Machine-learning estimates, not calculations

We ran ML-r2SCAN+rVV10 on TiO2(110) (P42/mnm)/OsAs2(101) and found that its ideal work of separation (W_sep) is 1.05 J m-2. We ran ML-r2SCAN+rVV10 on KLaS2(10-11)/Na2S(111) and found that its ideal work of separation (W_sep) is 0.38 J m-2. We ran ML-r2SCAN+rVV10 on a Nb(110) coating on Ta-terminated TaN(10−12) (tungsten carbide type) (remark: this method has passed no lab check, and failed one on pairs that react) and found that its separation work is 4.01 J m-2. When Pm-3m YAg(111) on P63/mmc Zr(10-11) is calculated with ML-r2SCAN+rVV10, the ideal work of separation (W_sep) is 2.58 J m-2. We ran ML-r2SCAN+rVV10 on a Be(0001) coating on zircon-type ZrSiO4(100) (remark: this method failed a lab check: a work of adhesion's change between two substrates) and found that its separation work is 0.82 J m-2. When Al(111) on IrO2(101) (rutile structure) is calculated with ML-r2SCAN+rVV10 (remark: this method has passed no lab check, and failed one on pairs that react), the separation work is 4.22 J m-2. We ran ML-r2SCAN+rVV10 on R-3m PdCoO2(0001) on P-62m CaAgAs(10-10) (remark: this method failed a lab check: work of separation) and found that its ideal work of separation (W_sep) is 3.25 J m-2. We ran ML-r2SCAN+rVV10 on BaCl2(001)/Si2N2O(110) and found that its ideal work of separation (W_sep) is 0.72 J m-2. When Cmcm Sr3Sn2O7(100) on Pnnm In4Se3(010) is calculated with ML-r2SCAN+rVV10, the ideal work of separation (W_sep) is 0.45 J m-2. When GeS(100)/Cu2O(110) is calculated with ML-r2SCAN+rVV10, the ideal work of separation (W_sep) is 1.28 J m-2. When TiB2(10-12)/BeSe(110) is calculated with ML-r2SCAN+rVV10 (remark: this method failed a lab check: work of separation), the ideal work of separation (W_sep) is 1.63 J m-2. When I41md NbAs(001) on Cmcm Zr3AlN(021) is calculated with ML-r2SCAN+rVV10, the ideal work of separation (W_sep) is 4.18 J m-2.